Surrogate-model predictions

Compound & Functional & W_sep [J/m2] \\
\hline
RuAl₂(101) on indium fluoride (101̄4) & estimated r²SCAN+rVV10 & 2.2 \\
P-3m1 TiSe2(0001) on Pnma Ru2Si(010) & estimated r²SCAN+rVV10 & 1.3 \\